Estimates, from a fitted model

Columns: ML-estimated thermal conductivity k [W/(m K)]; ML-estimated highest phonon frequency [cm⁻¹]
Sc₀.₂₆Yb₁.₇₄Ge₂O₇ | 3.62 887
SnLi₂MgS₄ | 4.38 413
GeSe3 | 1.73 307
GaLiIBr₃ | 0.83 365
BiVNi | 4.56 241
W₂Cu₂Ca₂SrO₁₁ | 2.10 890
Zn₀.₂₈Cd₀.₇₂S | 5.7 318
Zn₁.₄₉Mn₀.₅₁O₂ | 10.7 565
Lu₀.₀₁Ga₀.₉₉N | 84 693
Zr0.82Y0.18O1.926 | 2.06 769
ZnCr₀.₄₉Fe₁.₅₁O₄ | 5.9 670
orthorhombic Ti₂MnO₅ (Cmcm) | 3.89 752
LiF₀.₉Mo₀.₁ | 3.31 476
CaSe₃ | 1.30 263
Er₃S₄ | 4.41 321
Bi₂LiLa | 16.5 243
orthorhombic Tl₂SiS₃ (Cmc2₁) | 0.55 590
dicesium selenide (Cs₂Se) | 0.78 102
Ba₉As₄S₁₅ | 1.02 383
BiRbSO | 0.84 572
Ca1.004Mg0.982Fe0.0099Al0.0011Mn0.003C2O6 | 5.7 1472
BaCaSi₀.₉Ge₀.₁O₄ | 2.04 963
K₀.₀₃₄InTe₂Ag₀.₃Cu₀.₆₄₆ | 1.39 187
HgK₂S₂ | 1.18 337
Sc0.0178Cu3.01Sb0.8722As0.12Se3.98 (I-42m) | 2.31 235
BaCsI₃ | 0.56 105
KBiTeS | 0.68 216
Y₂V₀.₁₂P₃.₈₈O₁₃ | 3.55 1265
Ba0.73Ca0.27F2 | 2.64 349
Zr₀.₆Ti₀.₄CoSb | 12.1 270
HfSe5 (Cmcm) | 4.61 277
La₂Ca₅Sb₆ | 1.32 207